Estimates for ideal, clean interfaces

We ran ML-r2SCAN+rVV10 on tetragonal Pt2Si(100) covered by tetragonal In(110) and found that its work of separation W_sep is 2.26 J/m^2.
We ran ML-r2SCAN+rVV10 on orthorhombic Si2CN4(100) covered by tetragonal Nb5Si3(110) (remark: this method failed a lab check: work of separation) and found that its work of separation W_sep is 2.43 J/m^2.
When Cu(001) on MgTiO3(0001) (ilmenite structure) is calculated with ML-r2SCAN+rVV10 (remark: this method failed a lab check: a work of adhesion's change between two substrates), the work of separation W_sep is 0.89 J/m^2.
When tetragonal YSi2(103) covered by tetragonal MoSi2(110) is calculated with ML-r2SCAN+rVV10, the work of separation W_sep is 2.29 J/m^2.
When C2/m Nb2Se(001) on Pbcn W2C(010) is calculated with ML-r2SCAN+rVV10, the work of separation W_sep is 2.98 J/m^2.
We ran ML-r2SCAN+rVV10 on orthorhombic TiP2S6(100) covered by tetragonal TiAl3(112) (remark: this method failed a lab check: work of separation) and found that its work of separation W_sep is 1.09 J/m^2.
When Pa-3 CuS2(100) on P63/mmc Ti(10-10) is calculated with ML-r2SCAN+rVV10, the work of separation W_sep is 5.65 J/m^2.
When cubic ZrW2(110) covered by tetragonal Mo2N(100) is calculated with ML-r2SCAN+rVV10, the work of separation W_sep is 4.3 J/m^2.
We ran ML-r2SCAN+rVV10 on rhombohedral CsICl2(11-20) covered by tetragonal PaAs2(001) (remark: this method failed a lab check: work of separation) and found that its work of separation W_sep is 0.82 J/m^2.
When Fd-3m NdPt2(100) on Pnma Sr2Sn(001) is calculated with ML-r2SCAN+rVV10 (remark: this method failed a lab check: work of separation), the work of separation W_sep is 1.84 J/m^2.
When P-1 Ca2V2O7(100) on R-3 MgPdF6(01-12) is calculated with ML-r2SCAN+rVV10, the work of separation W_sep is 0.65 J/m^2.
We ran ML-r2SCAN+rVV10 on orthorhombic TiGe2(111) covered by hexagonal MgB2(0001) and found that its work of separation W_sep is 2.97 J/m^2.
We ran ML-r2SCAN+rVV10 on tetragonal CuInSe2(101) covered by cubic Ge(100) and found that its work of separation W_sep is 1.06 J/m^2.
When hexagonal NdGa2(0001) covered by cubic VRh3(110) is calculated with ML-r2SCAN+rVV10, the work of separation W_sep is 4.2 J/m^2.
When I4/mmm Ba2SnO4(001) on I-42m Cu2CdGeSe4(001) is calculated with ML-r2SCAN+rVV10, the work of separation W_sep is 0.7 J/m^2.
When orthorhombic Ag3Sn(100) covered by cubic Fe(110) is calculated with ML-r2SCAN+rVV10, the work of separation W_sep is 2.78 J/m^2.